Predictions of a model fitted to DFT for real and hypothetical materials (not calculations):

* Ag2 F9 K3 Pd1 (space group P3̄m1): ML-HSE06 estimated band gap with spin-orbit coupling 0.4 eV
* Bi2 Pd1 Ru1 Zr2 (space group I4̄2d): ML-r2SCAN largest shear d 16 pC/N
* In1 Sb1 Se1 (space group R3̄m): ML-optB86b-vdW states at Fermi level 0.08 per eV per atom
* Co2Sn3Mo3Pd6Pt6 (space group P1): ML-r2SCAN interband ε2 (2 eV) 31